Surrogate-model predictions

| crystal | method | remark | ideal work of separation [J/m²] |
|---|---|---|---|
| Re(0001) on S-ended Ti2SC(0001) (211 MAX structure) | surrogate r²SCAN+rVV10 | this method has passed no lab check, and failed one on pairs that react | 2.73 |
| Cu3Au-type PaIr3(100)/tetragonal YSi2(001) | surrogate r²SCAN+rVV10 | - | 6.53 |
| hexagonal BaAgSb(10-10)/cubic Ca3SnO(110) | surrogate r²SCAN+rVV10 | - | 0.81 |
| cubic HoTe(100)/α-W(110) | surrogate r²SCAN+rVV10 | - | 2.23 |
| P4/mbm V3B2(201) on P6/mmm ThNi2(10-10) | surrogate r²SCAN+rVV10 | - | 4.79 |
| rhombohedral NaTlO2(10-14)/trigonal CdAs2O6(10-10) | surrogate r²SCAN+rVV10 | - | 1.03 |
| orthorhombic Bi2TeO5(100)/rock-salt LiF(100) | surrogate r²SCAN+rVV10 | - | 0.35 |
| P63/mmc Ru(10-10) on Cmcm ZrGe2(010) | surrogate r²SCAN+rVV10 | - | 4.43 |
| P6/mmm ThNi2(10-11) on Fm-3m Ac(111) | surrogate r²SCAN+rVV10 | - | 2.27 |
| CsCl-type TmTl(100)/kesterite Cu2ZnSnS4(100) | surrogate r²SCAN+rVV10 | this method failed a lab check: work of separation | 3.31 |
| B2 HoRh(110)/tetragonal FePd(101) | surrogate r²SCAN+rVV10 | - | 3.05 |
| tetragonal AgGaS2(110)/rhombohedral TlBiS2(10-11) | surrogate r²SCAN+rVV10 | - | 0.54 |
| hexagonal Nb4AlC3(0001)/cubic AgCl(100) | surrogate r²SCAN+rVV10 | this method failed a lab check: work of separation | 2.5 |
| CsCl-type SmRh(110)/antifluorite Na2O(111) | surrogate r²SCAN+rVV10 | this method failed a lab check: work of separation | 1.07 |
| hexagonal Nb5N6(0001)/hexagonal Mg(10-10) | surrogate r²SCAN+rVV10 | - | 1.88 |
| I-43d Bi4Ge3O12(110) on I23 Bi12SiO20(110) | surrogate r²SCAN+rVV10 | - | 1.07 |
| Pm-3m YbHg(111) on P6/mmm MgB2(10-11) | surrogate r²SCAN+rVV10 | - | 2.01 |
| tetragonal Sr2Nb5O9(001)/cubic ScPdSb(100) | surrogate r²SCAN+rVV10 | this method failed a lab check: work of separation | 1.16 |
| hexagonal NbB2(0001)/tetragonal Cr5B3(101) | surrogate r²SCAN+rVV10 | - | 5.76 |
| rhombohedral PtTe(0001)/cubic TiRu(100) | surrogate r²SCAN+rVV10 | - | 2.37 |
| Pm-3m TmTl(110) on P42/nmc ZrO2(001) | surrogate r²SCAN+rVV10 | this method failed a lab check: work of separation | 1.88 |
| Pm-3m NdB6(111) on I4/mcm Nb5Ge3(101) | surrogate r²SCAN+rVV10 | - | 2.85 |
| α-W(110)/orthorhombic ZnSiN2(010) | surrogate r²SCAN+rVV10 | this method failed a lab check: work of separation | 2.95 |
| CsCl-type NdCd(110)/hexagonal Mo2GaC(10-10) | surrogate r²SCAN+rVV10 | - | 2.08 |